amorphous Ta0.9Ti0.1O2.45 on GaP; ML-r2SCAN with hybrid band edges (remark: a learned potential made the glass; this method failed a lab check); electron barrier 0.57 eV
amorphous Ga2Ge2O7 on top of GaP; ML-r2SCAN with hybrid band edges (remark: a learned potential made the glass; this method failed a lab check); electron barrier -0.09 eV
amorphous Ta0.9Er0.1Se2.4 on top of GaN; ML-r2SCAN with hybrid band edges (remark: a learned potential made the glass; this method failed a lab check; 4f levels left out); electron barrier 0.90 eV
amorphous La0.9Zr0.1O1.13N0.28 on top of GaN; ML-r2SCAN with hybrid band edges (remark: a learned potential made the glass; this method failed a lab check); electron barrier 0.99 eV
amorphous Al0.5Ti0.5O0.39N0.91 on Si; ML-r2SCAN with hybrid band edges (remark: a learned potential made the glass; this method failed a lab check); electron barrier 0.15 eV
amorphous Zr0.6Hf0.4O2 on top of SiGe; ML-r2SCAN with hybrid band edges, after melting in r2SCAN (remark: this method failed a lab check); electron barrier 1.66 eV
amorphous Ta0.9Si0.1O2.45 on top of SiGe3; ML-r2SCAN with hybrid band edges (remark: a learned potential made the glass; this method failed a lab check); electron barrier 1.23 eV
amorphous Al0.5Sc0.5O0.91N0.39 on top of SiGe; ML-r2SCAN with hybrid band edges (remark: a learned potential made the glass; this method failed a lab check); electron barrier 1.75 eV
amorphous In0.9Zr0.1O1.55 on top of SiGe3; ML-r2SCAN with hybrid band edges (remark: a learned potential made the glass; this method failed a lab check); electron barrier -0.83 eV
amorphous Sn0.9Hf0.1O0.67N0.29 on top of GaN; ML-r2SCAN with hybrid band edges (remark: a learned potential made the glass; this method failed a lab check); electron barrier -0.22 eV
amorphous Y2Ti2O7 on GaN; ML-r2SCAN with hybrid band edges (remark: a learned potential made the glass; this method failed a lab check); electron barrier 1.05 eV
amorphous Ti2Y2O7 on top of Si3Ge; ML-r2SCAN with hybrid band edges (remark: a learned potential made the glass; this method failed a lab check); electron barrier 1.06 eV
amorphous Hf0.8Al0.2Se1.9 on top of WS2 monolayer; ML-r2SCAN with hybrid band edges (remark: a learned potential made the glass; this method failed a lab check); electron barrier 1.01 eV
amorphous Al0.8Ca0.2O1.4 on top of Ga2AsP; ML-r2SCAN with hybrid band edges (remark: a learned potential made the glass; this method failed a lab check); electron barrier 1.87 eV
amorphous Lu0.9Hf0.1O1.33N0.15 on top of GaN; ML-r2SCAN with hybrid band edges (remark: a learned potential made the glass; this method failed a lab check); electron barrier 1.29 eV
amorphous Pr2Ca2O5 on top of WSe2 monolayer; ML-r2SCAN with hybrid band edges (remark: a learned potential made the glass; this method failed a lab check; 4f levels left out); electron barrier 2.74 eV
amorphous Pa0.7Ba0.3O2.05 on top of Ge; ML-r2SCAN with hybrid band edges (remark: a learned potential made the glass; this method failed a lab check); electron barrier 2.30 eV
amorphous Sn0.9Sr0.1O1.9 on SiGe3; ML-r2SCAN with hybrid band edges (remark: a learned potential made the glass; this method failed a lab check); electron barrier -0.81 eV
amorphous Zr0.6Mg0.4O1.6 on InAs; ML-r2SCAN with hybrid band edges (remark: a learned potential made the glass; this method failed a lab check); electron barrier 3.20 eV
amorphous B0.8Sc0.2O1.29N0.14 on top of GaN; ML-r2SCAN with hybrid band edges (remark: a learned potential made the glass; this method failed a lab check); electron barrier 3.72 eV
amorphous GaNbO4 on top of Si; ML-r2SCAN with hybrid band edges (remark: a learned potential made the glass; this method failed a lab check); electron barrier 0.40 eV
amorphous Ba0.6Ta0.4O1.6 on Ge; ML-r2SCAN with hybrid band edges (remark: a learned potential made the glass; this method failed a lab check); electron barrier 2.56 eV
amorphous Hf2La2O7 on top of MoTe2 monolayer; ML-r2SCAN with hybrid band edges (remark: a learned potential made the glass; this method failed a lab check); electron barrier 2.80 eV
amorphous Ti0.6Al0.4O1.31N0.33 on top of GaN; ML-r2SCAN with hybrid band edges (remark: a learned potential made the glass; this method failed a lab check); electron barrier 0.67 eV